Estimates from a network trained on simulations for real and hypothetical materials (not simulated directly)

crystal & space group & method & direct-transition absorption onset at α = 1 × 10⁴ cm⁻¹ [eV] \\
\hline
K$_3$GdF$_6$ & C2/m & ML-r²SCAN shifted to the HSE06 gap & 8.80 \\
Ba$_2$YInSe$_5$ & Cmc2$_1$ & ML-r²SCAN shifted to the HSE06 gap & 2.16 \\
C$_{21}$H$_{15}$BrO & Cc & ML-r²SCAN+rVV10 shifted to the HSE06 gap & 3.39 \\
Rb$_2$LiLuCl$_6$ & Fm$\bar{3}$m & ML-r²SCAN+rVV10 shifted to the HSE06 gap & 6.81 \\
Ba2ZnHfS5 & Cmc21 & ML-r²SCAN shifted to the HSE06 gap & 2.37 \\
Cd$_3$Hg$_2$SSe$_4$ & Imm2 & ML-r²SCAN+rVV10 shifted to the HSE06 gap & 0.78 \\
Na3MnHP2O8 & P-1 & ML-r²SCAN+U shifted to the HSE06 gap & 6.28 \\
Zr$_5$H$_{15}$NO$_6$As$_2$ & P$\bar{1}$ & ML-r²SCAN+rVV10 shifted to the HSE06 gap & 3.50 \\